Estimates from a network trained on simulations for materials that may not exist (not simulated directly).

formula & symmetry & method & predicted band gap [eV] \\
\hline
monoclinic Sr$_3$PdCu & P2$_1$/m, No. 11 & ML-r2SCAN & 0.00 \\
tetragonal LiAg$_4$F$_5$ & I4/mmm, No. 139 & ML-DD-RSH-CAM with r²SCAN's spin-orbit coupling & 2.90 \\